Calculated results with some random noise added

approximate HSE06 hybrid DFT predicts that Sb(i) diffusion in bulk 2H-WS2 (neutral, unpaired electrons: 1) (remark: r2SCAN's barrier changed by -0.34 eV from the smaller supercell to the larger, so it may not be converged in the cell's size) has a migration barrier (within the (0 0 1) plane) of 1.02 eV.
approximate r2SCAN meta-GGA predicts that Mg(i) diffusion in α-quartz SiO2 (+2 charge state) has a migration barrier (along [0 0 1]) of 0.48 eV.
approximate r2SCAN meta-GGA gives Ta(i) diffusion in monoclinic ZrO2 (+2 charge state, unpaired electrons: 1) a migration barrier (along [1 0 1]) of 2.95 eV.
approximate r2SCAN meta-GGA gives Cl(i) diffusion in rhombohedral LaAlO3 (+1 charge state) a migration barrier (in all three dimensions) of 1.33 eV.
approximate r2SCAN meta-GGA predicts that vacancy-assisted diffusion of substitutional Zn on B sites in zinc-blende BAs (-4 charge state) (remark: The guest and the vacancy have formal charges of one sign, so they may repel, and be kept together only by the definition; In r2SCAN a form with the empty site further from the guest, or the host further rearranged, lies up to 0.2 eV below the lowest compact form; The r2SCAN search in 216 sites also met a path whose top is at only about 3.1 eV) has a migration barrier (in all three dimensions) of 4.24 eV.